Values estimated by a neural network for materials that may not exist

* Al₅AgSe₈ (#5), Al_Se center: ML-r2SCAN with HSE06 band edges (remark: further charges may be stable) (0/-1) acceptor level above the valence band 1.56 eV
* Ge/Al0.25Ga0.75As on Ge(001): ML-HSE06+SOC (remark: this method failed a lab check) band offset CBM(second layer) − CBM(first layer) 0.12 eV
* Ni₅Ca₂O₇ (#139), (001) slab: ML-RPBE H adsorption energy (RPBE) 0.08 eV
* Ti₃InSe₆ (#164), (0001) slab: ML-r2SCAN+rVV10 electron work function 4.31 eV
* TaMo on an amorphous HfO₂ substrate: ML-DFT (r2SCAN) (remark: a learned potential made the glass) unrelaxed interfacial separation energy per unit area 3.02 J m-2
* Mg9Ni2Pd4 (P-3m1): ML-r2SCAN+rVV10 predicted band-gap energy 0.00 eV
* PbLaCrTiO6 (Pc), (010) surface: ML-r2SCAN+U surface energy 1.15 J m-2
* Na₂Mn₄SiIrO₁₆ (#7), at a temperature of 300 K: ML-DFT (r2SCAN) κL (isotopically pure) 4.8 W m⁻¹ K⁻¹
* Cu(001) on a Ti-terminated Ti₃SiC₂(0001) (312 MAX structure) substrate: ML-r2SCAN+rVV10 (remark: this method failed a lab check) work of interfacial separation per unit area 4.23 J m-2
* MgCl₂O₈ (#14): ML-DFT (r2SCAN) electron effective mass 0.64 m_0
* Sb₂GeSe₄ (#166), (0001) slab, from the bulk band edges: ML-r2SCAN+rVV10 IP 5.01 eV
* ZnY₄Se₃ (#139): ML-DFT (r2SCAN) predicted band-gap energy 0.00 eV
* SnGeO4 (I41md), Ho on Sn's site: ML-r2SCAN with HSE06 band edges (remark: further charges may be stable; 4f levels left out) (0/-1) acceptor level above the valence band 0.77 eV
* Fm-3m SnTe(100) on C2/c Y2GeO5(10-1): ML-r2SCAN+rVV10 with HSE06 band edges band offset VBM(film) − VBM(substrate) 4.32 eV
* TaNaO₃ (#167): ML-B3LYP high-frequency dielectric constant 4.34
* Si(001)–YGa₆ interface, with Sb segregated at the interface: ML-DFT (r2SCAN) specific interfacial energy 0.50 J m-2